Calculated results with some random noise added

* monoclinic Ga₂O₃, H interstitial defect paired with a Ga monovacancy: approximate HSE06 (remark: v_Ga–H_i(+2) can rearrange into a lower defect; the host may rearrange around v_Ga–H_i(+2); v_Ga–H_i can rearrange into a lower defect; v_Ga(+1) can rearrange into a lower defect; the host may rearrange around v_Ga(+1); v_Ga can rearrange into a lower defect) binding energy E_b (V(Ga)¹⁺ + Hᵢ¹⁺ -> (V(Ga)–Hᵢ)²⁺, isolated defects minus complex) 1.18 eV
* α-quartz SiO₂ (P3₂21, no. 154), Si monovacancy paired with Zr on the Si site: approximate HSE06 (remark: Zr_Si–v_Si(-4) can rearrange into a lower defect; Zr_Si–v_Si(-4) has rearranged away from the named sites; Zr_Si–v_Si(-4) may not be converged; Zr_Si–v_Si can rearrange into a lower defect; v_Si(-4) may not be converged) binding energy E_b (n-type limit, E_F = E_c, isolated defects minus complex) 1.59 eV
* zincblende GaAs, Cu on the Ga site paired with Be on the Ga site: approximate HSE06 binding energy E_b (p-type limit, E_F = E_v, isolated defects minus complex) 0.25 eV
* Si-I, C interstitial defect paired with substitutional S: approximate HSE06 (remark: S_Si–C_i(0) can rearrange into a lower defect; S_Si–C_i(0) has rearranged away from the named sites; S_Si–C_i can rearrange into a lower defect) binding energy E_b (n-type limit, E_F = E_c, isolated defects minus complex) 2.53 eV
* monoclinic HfO₂, Sc on the Hf site paired with La on the Hf site: approximate HSE06 (remark: the host may rearrange around La_Hf–Sc_Hf(0)) binding energy E_b (neutral defects, isolated defects minus complex) 0.61 eV
* α-GaN, B on the Ga site paired with Al on the Ga site: approximate HSE06 binding energy E_b (n-type limit, E_F = E_c, isolated defects minus complex) 0.28 eV
* monoclinic ordered Hf₀.₅Zr₀.₅O₂ (Pc, no. 7), Al on the Zr site paired with Al on the Zr site, an ordered alloy: approximate HSE06 (remark: the host may rearrange around Al_Zr–Al_Zr(0)) binding energy E_b (Al(Zr)⁰ + Al(Zr)⁰ -> (Al(Zr)–Al(Zr))⁰, isolated defects minus complex) 1.03 eV
* wurtzite ZnO (P6₃mc, no. 186), Li interstitial defect paired with Na on the Zn site: approximate HSE06 (remark: a level of Na_Zn may be missing) binding energy E_b (E_F = E_v + E_g/2, isolated defects minus complex) 0.1 eV
* 4H-SiC (P63mc), C on Si's site next to interstitial N: approximate HSE06 (remark: C_Si–N_i(-1) can rearrange into a lower defect; C_Si–N_i can rearrange into a lower defect; N_i can rearrange into a lower defect) binding energy E_b (C(Si)⁰ + Nᵢ¹⁻ -> (C(Si)–Nᵢ)¹⁻, isolated defects minus complex) 1.79 eV